A fitted model's guesses for known or invented materials (not simulated directly)

## C9O13Sr2Zn3 (I4/m, No. 87)
ML-DFT (r2SCAN) results
ε(0): 6.7